Surrogate-model predictions

compound & space group & case & theory & remark & result \\
\hline
baddeleyite (ZrO$_{2}$) & - & F$_\text{i}$–O$_\text{i}$ center & ML-estimated HSE & - & association energy (F$_\text{i}$′ + O$_\text{i}^{×}$ -> (F$_\text{i}$-O$_\text{i}$)′, positive = bound) 0.32 eV \\
rhombohedral AlLaO$_{3}$ & R-3c & P$_\text{O}$–Re$_\text{La}$ center & ML-estimated HSE & shallow levels aren't counted & (+5/+6) CTL above the VBM 1.03 eV \\
wurtzite BeO & - & Li$_\text{Be}$–V$_\text{O}$ center & ML-predicted HSE & shallow levels aren't counted & (-1/0) CTL above the VBM 5.14 eV \\
La$_{2}$O$_{3}$ & P-3m1 & V$_\text{O}$-mediated As$_\text{O}$ diffusion, hexagonal, singly negative & surrogate r²SCAN & - & migration barrier 2.77 eV \\
alpha-quartz SiO$_{2}$ & - & C$_\text{Si}$–Zn$_\text{Si}$ center & ML-predicted HSE & shallow levels aren't counted & (-1/0) CTL above the VBM 1.94 eV \\
periclase (MgO) & - & Al$_\text{Mg}$–Ge$_\text{Mg}$ center & ML-estimated HSE & - & association energy (Al$_\text{Mg}^{•}$ + Ge$_\text{Mg}^{×}$ -> (Al$_\text{Mg}$-Ge$_\text{Mg}$)$^{•}$, positive = bound) 0.1 eV \\
diamond cubic Si & - & Pd$_\text{Si}$–Ni$_\text{i}$ center & estimated HSE & - & association energy (Pd$_\text{Si}$′ + Ni$_\text{i}^{×}$ -> (Pd$_\text{Si}$-Ni$_\text{i}$)′, positive = bound) 0.53 eV \\
bixbyite In$_{2}$O$_{3}$ & Ia-3 & Cu$_\text{In}$–W$_\text{In}$ center & surrogate HSE & - & association energy (neutral pair from neutral constituents, positive = bound) 4.58 eV \\